{"formula": "C7H12TiBrN2O7S", "sg": "P-1", "xc": "ML-r2SCAN + spin-orbit coupling", "conduction band spin splitting parameter α_c [eV Å]": 0.0000}
{"formula": "Rb2Sb4S7", "sg": "P-1", "xc": "ML-r2SCAN + spin-orbit coupling", "conduction band spin splitting parameter α_c [eV Å]": 0.0000}
{"formula": "H6MgO6Sr2", "sg": "P21/c", "xc": "ML-r2SCAN + spin-orbit coupling", "conduction band spin splitting parameter α_c [eV Å]": 0.0000}
{"formula": "orthorhombic calcium bismuth titanate", "xc": "ML-r2SCAN + spin-orbit coupling", "conduction band spin splitting parameter α_c [eV Å]": 0.3639}
{"formula": "AuBF8Rb2", "sg": "Immm", "xc": "ML-r2SCAN + spin-orbit coupling", "conduction band spin splitting parameter α_c [eV Å]": 0.0000}
{"formula": "Na2Ta3Cl9", "sg": "C2/m", "xc": "ML-r2SCAN + spin-orbit coupling", "conduction band spin splitting parameter α_c [eV Å]": 0.0000}
{"formula": "indium antimonate", "sg": "Imma", "xc": "ML-r2SCAN + spin-orbit coupling", "conduction band spin splitting parameter α_c [eV Å]": 0.0000}
{"formula": "stannous sulfate", "sg": "P21/c", "xc": "ML-r2SCAN + spin-orbit coupling", "conduction band spin splitting parameter α_c [eV Å]": 0.0000}
{"formula": "ClGe4H8N5", "sg": "P-1", "xc": "ML-r2SCAN + spin-orbit coupling", "conduction band spin splitting parameter α_c [eV Å]": 0.0000}
{"formula": "As2BaLi2Sr", "sg": "P-3m1", "xc": "ML-r2SCAN + spin-orbit coupling", "conduction band spin splitting parameter α_c [eV Å]": 0.0000}
{"formula": "Gd4Mg3N4S2Se", "sg": "P21/c", "xc": "ML-r2SCAN + spin-orbit coupling", "conduction band spin splitting parameter α_c [eV Å]": 0.0000}
{"formula": "CdF4Tl2", "sg": "I4/mmm", "xc": "ML-r2SCAN + spin-orbit coupling", "conduction band spin splitting parameter α_c [eV Å]": 0.0000}
{"formula": "BaIn2S2Te2", "sg": "Cccm", "xc": "ML-r2SCAN + spin-orbit coupling", "conduction band spin splitting parameter α_c [eV Å]": 0.0000}
{"formula": "FePSb", "sg": "P21", "xc": "ML-r2SCAN + spin-orbit coupling", "conduction band spin splitting parameter α_c [eV Å]": 0.2018}
{"formula": "Hf2O7Te", "sg": "P21/c", "xc": "ML-r2SCAN + spin-orbit coupling", "conduction band spin splitting parameter α_c [eV Å]": 0.0000}
{"formula": "Cs3Sb2Tb", "sg": "Ibam", "xc": "ML-r2SCAN + spin-orbit coupling", "conduction band spin splitting parameter α_c [eV Å]": 0.0000}
{"formula": "As2OSr4", "sg": "I4/mmm", "xc": "ML-r2SCAN + spin-orbit coupling", "conduction band spin splitting parameter α_c [eV Å]": 0.0000}
{"formula": "Br2ClK7O2", "sg": "I4/mmm", "xc": "ML-r2SCAN + spin-orbit coupling", "conduction band spin splitting parameter α_c [eV Å]": 0.0000}
{"formula": "Cs2LiLuF6", "sg": "Fm-3m", "xc": "ML-r2SCAN + spin-orbit coupling", "conduction band spin splitting parameter α_c [eV Å]": 0.0000}
{"formula": "vanadyl arsenate", "sg": "C2/m", "xc": "ML-r2SCAN + spin-orbit coupling", "conduction band spin splitting parameter α_c [eV Å]": 0.0000}
{"formula": "Br4I2O6Pb3", "sg": "C2/c", "xc": "ML-r2SCAN + spin-orbit coupling", "conduction band spin splitting parameter α_c [eV Å]": 0.0000}
{"formula": "CsGaH3Rb", "sg": "P63/mmc", "xc": "ML-r2SCAN + spin-orbit coupling", "conduction band spin splitting parameter α_c [eV Å]": 0.0000}
{"formula": "CdF6FrIn", "sg": "Imma", "xc": "ML-r2SCAN + spin-orbit coupling", "conduction band spin splitting parameter α_c [eV Å]": 0.0000}
{"formula": "As2Ca4O", "sg": "P21/m", "xc": "ML-r2SCAN + spin-orbit coupling", "conduction band spin splitting parameter α_c [eV Å]": 0.0000}